Approximate values from a learned model for possibly hypothetical materials (not simulated directly)

Q: What does ML-r²SCAN give for hexagonal LaAgN (P6_3/mmc, hexagonal)?
A: The wavelength (dip in reflectance) is 549 nm.

Q: What does ML-r²SCAN give for tetragonal In2Sc2V2O (I4/mmm, tetragonal)?
A: The wavelength (dip in reflectance) is 524 nm.